Estimates, from a fitted model

Columns: ML-estimated highest optical phonon frequency [cm^-1]; ML-estimated formation enthalpy per atom [eV/atom]; ML-estimated average volume per atom [Å³ per atom]; ML-estimated volume modulus [GPa]; ML-estimated total thermal conductivity [W/m·K]
hexagonal Gd0.9Eu0.1H3O3 (P63/m) 3409, -2.08, 9.0, 70, 2.84
SiAsS 542, -0.48, 23, 21, 4.79
Cu3SnS3Br 337, -0.47, 21, 57, 1.64
Cs3PO4 1006, -2.45, 22, 32, 0.84
CaNi2Mo3CO11 1163, -1.95, 10.8, 150, 3.74
monoclinic Si3OF2 (P21/c) 857, -1.87, 16.2, 33, 4.72
monoclinic CsVSF4 (P21/c) 754, -2.68, 19.0, 15, 0.82
Li4CdP2 431, -0.66, 17.5, 39, 3.16
Nd4Nb5 190, 0.01, 25, 69, 9.9
Hf0.17Zr0.83SiO4 1017, -3.53, 10.9, 230, 9.8
MgICl 334, -1.73, 29, 20, 1.66
Sr2Mg3H10 1440, -0.42, 11.7, 45, 4.07
KCu1.77Fe0.23Se2 232, -0.63, 22, 38, 1.25
TmVGe2S6 430, -1.07, 21, 47, 1.40
CoAgS2O8 1231, -1.33, 12.1, 62, 2.09
Hf(TeO4)2 899, -1.81, 12.0, 140, 5.7